Formula; Space group; System; Theory; Remark; Result
In2Fe3PtF17; P2; -; ML-r2SCAN+U; -; vibrational free energy (100 K) 49 meV/atom
Ba8Al2AgPd; P4/mmm; -; ML-r²SCAN; -; absorption of a small sphere in water (400 to 700 nm) 36 μm²/μm³
MnAl5; Cmmm; -; ML-r²SCAN; -; universal anisotropy index 0.23
Sn8SbTe2; C2/m; -; ML-r²SCAN; -; volume 31 Å³/atom
WIr3/β-Ga2O3(001) interface; -; -; ML-r2SCAN with HSE06 band edges; this method failed a lab check; hole barrier 3.3 eV
YCuTe2; P2/m; -; ML-r2SCAN+rVV10; -; highest longitudinal phonon frequency at gamma 204 cm-1
Sr2Ca2Y; I4/mmm; -; ML-r²SCAN; -; lowest plasmon 7 eV
La5AuSi2; I4/mcm; -; ML-r²SCAN; -; elastic constant (C13) 39 GPa
Y3Rh4Ge4; Immm; -; ML-r²SCAN; -; sunlight absorbed by an opaque piece 45 %
Ba4TeIr2O10; Cmc2_1; -; ML-r²SCAN; -; distance to the next valence band of its spin 0.01 eV
Y2TaPt3; P6_3/mmc; -; ML-r²SCAN; -; least unscreened plasma energy over polarisations 2.4 eV
HfF4; P2_1/c; -; ML-HSE; -; reflectance below the gap 0.050
In2Mg4C3Se; P21/c; -; ML-r2SCAN+rVV10; -; cohesive energy 4.0 eV/atom
Ti3CoAl3Ge2; P-62m; -; ML-r²SCAN; -; size of the spin polarisation at Fermi level 3 %
Ba5Nb3O3F20; Cmcm; -; ML-r²SCAN; -; net magnetic moment 0.01 μB/atom
Zn5Se4O; P3m1; -; ML-r²SCAN; -; highest polar longitudinal frequency 471 cm-1
TiRuSi; Pnma; -; ML-r²SCAN; -; resistivity times mean free path along best axis 44 ×10⁻¹⁶ Ω m²
La2Au4Al5; Fmmm; -; ML-r²SCAN; -; reflectance (550 nm) 57 %
RbPdIO6; P312; -; ML-r²SCAN; -; electron mass (in the ab plane) 2.9 m_e
Al2Ge2O7; C2/c; Nd atom occupying a Ge lattice site, Δμ at the growth limit of lowest defect ΔHf; ML-r2SCAN with HSE06 band edges; further charges may be stable; formation energy with Fermi level at valence band top (charge -1) 6.1 eV
NiGe5Ga2; Pnma; -; ML-r²SCAN; -; interband ε2 (1.25 eV) 29
ScNiPdAu; I-4m2; -; ML-r²SCAN; -; wavelength (dip in reflectance) 475 nm
Hf2TiAg3; P6/mmm; -; ML-r²SCAN; -; lowest plasma frequency 2.5 eV
CsMnYSe3; Cmcm; -; ML-r2SCAN+rVV10; -; distance to the next conduction band of its spin 0.0 eV
Gd3Al2GaS3O6; Pna21; at 300 K; ML-r²SCAN; -; frequency below which heat is carried (50%) 43 cm-1
Sr2Yb(BO3)2Cl; P2_1/m; at 300 K; ML-r²SCAN; -; lattice thermal conductivity 1.8 W/(m K)
ThAg; Fm-3m; -; ML-r2SCAN+rVV10; -; longitudinal sound speed 3.3 km/s
Tl2PO3; Pbca; -; ML-r²SCAN; -; transverse sound speed 1.2 km/s
Y3Au2Sn4; C2/m; -; ML-r²SCAN; -; daylight through a 10 nm film 23 %
CeGa3Fe8; R3m; -; ML-r²SCAN; -; longitudinal sound speed 4.8 km/s
K3BeCl5; I4/mcm; -; ML-r²SCAN; -; r2SCAN gap without the coupling 6.1 eV
Sr2Au4Mg3Ge; P2/c; -; ML-r²SCAN; -; reflectance (650 nm) 69 %